Estimates for ideal, clean interfaces

At the ML-r²SCAN+rVV10 level, PtP$_{2}$ (110) on CsPbCl$_{3}$ (110) shows an ideal work of separation of 0.64 J m-2.
According to ML-r²SCAN+rVV10, Pd$_{2}$B (110) on SnO$_{2}$ (100) (remark: this method failed a lab check: work of separation) has an ideal work of separation of 0.99 J m-2.
At the ML-r²SCAN+rVV10 level, RbF (100) on CaF$_{2}$ (110) shows an ideal work of separation of 0.45 J m-2.
According to ML-r²SCAN+rVV10, TiB (001) on PtSn (10$\bar{1}$0) has an ideal work of separation of 2.74 J m-2.
At the ML-r²SCAN+rVV10 level, MgAu (100) on BiScO$_{3}$ (010) (remark: this method failed a lab check: work of separation) shows an ideal work of separation of 2.25 J m-2.
At the ML-r²SCAN+rVV10 level, NdSb (100) on Er (10$\bar{1}$1) shows an ideal work of separation of 1.75 J m-2.
According to ML-r²SCAN+rVV10, Cd (10$\bar{1}$0) on Cu$_{2}$CdSiTe$_{4}$ (103) (remark: this method failed a lab check: work of separation) has an ideal work of separation of 0.74 J m-2.
According to ML-r²SCAN+rVV10, Cmc21 Ca3Ti2O7(100) on Amm2 BaTiO3(100) has an ideal work of separation of 2.76 J m-2.
At the ML-r²SCAN+rVV10 level, Im-3m Li(110) on C2/m Ti8Se3(001) shows an ideal work of separation of 1.58 J m-2.
At the ML-r²SCAN+rVV10 level, F-43m AgI(110) on Pm-3m Ca3SnO(110) shows an ideal work of separation of 1.48 J m-2.
At the ML-r²SCAN+rVV10 level, P63/mmc Os(0001) on Pmn21 Te2SO7(110) (remark: this method failed a lab check: work of separation) shows an ideal work of separation of 1.38 J m-2.
At the ML-r²SCAN+rVV10 level, I4/m Nb5Te4(100) on R-3m NaLuS2(0001) (remark: this method failed a lab check: work of separation) shows an ideal work of separation of 0.19 J m-2.
At the ML-r²SCAN+rVV10 level, PdCu$_{3}$ (100) on CaSe (100) (remark: this method failed a lab check: work of separation) shows an ideal work of separation of 1.21 J m-2.
According to ML-r²SCAN+rVV10, TaO$_{2}$ (100) on AcH$_{2}$ (111) has an ideal work of separation of 1.6 J m-2.
According to ML-r²SCAN+rVV10, Au (100) on Ba$_{3}$SnO (100) has an ideal work of separation of 1.98 J m-2.
At the ML-r²SCAN+rVV10 level, Sn (101) on YbSi$_{2}$ (11$\bar{2}$0) shows an ideal work of separation of 1.14 J m-2.